# Values estimated by a neural network for real and hypothetical materials

We ran ML-DFT-r2SCAN on hexagonal Mn6ScSi6 (No. 191) and found that its E_f is -0.41 eV per atom.
When VY2CN4 (P-3m1) is calculated with ML-DFT-r2SCAN, the E_f is -1.23 eV per atom.
When Ba4La12Mg2Co3Pt9 (Pmm2) is calculated with ML-DFT-r2SCAN, the E_f is -0.73 eV per atom.
We ran ML-DFT-r2SCAN on tetragonal ZnMo4Ti5 (No. 123) and found that its E_f is -0.11 eV per atom.